These calculated values have been blurred a little, so none is exact.

Based on approximate r²SCAN, the dopant–vacancy binding energy (positive for a bound pair) for W migration by the vacancy mechanism in Pt (Fm-3m, fcc, on Pt's site, paired with a vacancy of Pt) is estimated at about 0.1 eV.
Here the dopant–vacancy binding energy (positive for a bound pair) for migration of the Au_{Ag}–V_{Ag} pair in Ag (Fm-3m, no. 225, fcc) is given by approximate r²SCAN as about 0.0 eV.
As for migration of the Re_{Ag}–V_{Ag} pair in Ag (Fm-3m, no. 225, fcc) (remark: The lowest form has the vacancy as far from the guest as the definition allows, so they may repel, and be kept together only by the definition), the dopant–vacancy binding energy (positive for a bound pair) with approximate r²SCAN comes out at 0.0 eV.
For the dopant–vacancy binding energy (positive for a bound pair) for migration of the Pt_{Al}–V_{Al} pair in Al (Fm-3m, no. 225, fcc), the approximate r²SCAN value is about 0.1 eV.
